Machine-learning estimates, not calculations

Task: estimate the surrogate r2SCAN+rVV10 result for Fm-3m ScSe(100) on P63/mmc TiSe(10-10).
Answer: ideal work of separation 0.42 J/m²

Q: What does surrogate r2SCAN+rVV10 give for Ga₂O₃(100) (β-gallia type) with a Pt(001) overlayer (remark: this method failed a lab check: a work of adhesion's change between two substrates)?
A: The ideal work of separation is 0.93 J/m².

Task: estimate the surrogate r2SCAN+rVV10 result for HfMo₂(111) on CrO₂(101).
Answer: ideal work of separation 4.4 J/m²

Task: estimate the surrogate r2SCAN+rVV10 result for F-43m ZnS(110) on Fdd2 Ag2O3(110).
Answer: ideal work of separation 1.57 J/m²

Task: estimate the surrogate r2SCAN+rVV10 result for PdAs₂(110) on hexagonal C(0001).
Answer: ideal work of separation 0.31 J/m²

Q: What does surrogate r2SCAN+rVV10 give for V₂MoO₈(010) on CaCN₂(01-12)?
A: The ideal work of separation is 1.14 J/m².

Task: estimate the surrogate r2SCAN+rVV10 result for PtSn(10-11) on Ti₃AlC(100).
Answer: ideal work of separation 3.76 J/m²

Q: What does surrogate r2SCAN+rVV10 give for R-3m Cs2O(0001) on Immm Na2PtO2(011)?
A: The ideal work of separation is 0.21 J/m².

Task: estimate the surrogate r2SCAN+rVV10 result for Ti-terminated orthorhombic perovskite-type CaTiO₃(010) with a Mo(110) overlayer (remark: this method failed a lab check: a work of adhesion's change between two substrates).
Answer: ideal work of separation 2.04 J/m²

Task: estimate the surrogate r2SCAN+rVV10 result for HfN(100) on Sn(110).
Answer: ideal work of separation 1.52 J/m²

Q: What does surrogate r2SCAN+rVV10 give for Na(111) on NdZn(111)?
A: The ideal work of separation is 1.05 J/m².

Q: What does surrogate r2SCAN+rVV10 give for NiAl(111) on Pd₂Si(0001)?
A: The ideal work of separation is 3.39 J/m².